Machine-learning estimates, not calculations

ML-predicted r2SCAN+rVV10 gives SrNb₂O₆(101) [P2₁/c] grown on CuInSe₂(101) [I4̄2d] a W_sep of 0.71 J/m^2.

ML-predicted r2SCAN+rVV10 predicts that Pnma SrNbO3(100) on F-43m AlP(110) (remark: this method failed a lab check: work of separation) has a W_sep of 1.86 J/m^2.

ML-predicted r2SCAN+rVV10 predicts that MgPd(111) [Pm3̄m] grown on Hf₅Si₃(0001) [P6₃/mcm] has a W_sep of 4.14 J/m^2.

ML-predicted r2SCAN+rVV10 predicts that In(001) [I4/mmm] grown on V₆Si₅(010) [Ibam] has a W_sep of 2.17 J/m^2.

ML-predicted r2SCAN+rVV10 predicts that I4/mmm TiH2(101) on Fm-3m Ac(111) has a W_sep of 1.62 J/m^2.

ML-predicted r2SCAN+rVV10 predicts that the Si₃N₄(0001) (β-silicon nitride type)/Ta(110) interface (remark: this method failed its lab check) has a W_sep of 3.6 J/m^2.

ML-predicted r2SCAN+rVV10 predicts that ZrSi(001) [Cmcm] grown on Ti(0001) [P6₃/mmc] has a W_sep of 3.82 J/m^2.

ML-predicted r2SCAN+rVV10 predicts that SrGa₄(112) [I4/mmm] grown on Cu₂SnTe₃(010) [Imm2] has a W_sep of 0.92 J/m^2.

ML-predicted r2SCAN+rVV10 gives V₃Si(111) [Pm3̄n] grown on CaPdF₆(011̄2) [R3̄] (remark: this method failed a lab check: work of separation) a W_sep of 5.36 J/m^2.

ML-predicted r2SCAN+rVV10 gives C2/m NbAs2(20-1) on P41212 Ti5Si4(101) a W_sep of 2.78 J/m^2.

ML-predicted r2SCAN+rVV10 predicts that ZrB₁₂(110) [Fm3̄m] grown on Cu₂O(110) [Pn3̄m] (remark: this method failed a lab check: work of separation) has a W_sep of 2.57 J/m^2.

ML-predicted r2SCAN+rVV10 gives CuAl(101̄) [C2/m] grown on RbLaO₂(101̄4) [R3̄m] (remark: this method failed a lab check: work of separation) a W_sep of 1.42 J/m^2.

ML-predicted r2SCAN+rVV10 gives NbSe₂(0001) [P6₃/mmc] grown on NiPS₃(001) [C2/m] (remark: this method failed a lab check: work of separation) a W_sep of 0.35 J/m^2.

ML-predicted r2SCAN+rVV10 gives K(111) [Im3̄m] grown on TbMg(100) [Pm3̄m] a W_sep of 0.76 J/m^2.

ML-predicted r2SCAN+rVV10 gives W(111) [Im3̄m] grown on Pr₂O₂Se(0001) [P3̄m1] (remark: this method failed a lab check: work of separation) a W_sep of 2.08 J/m^2.

ML-predicted r2SCAN+rVV10 predicts that Ama2 Sr2SnS4(010) on Fm-3m Cs2ZrCl6(110) has a W_sep of 0.26 J/m^2.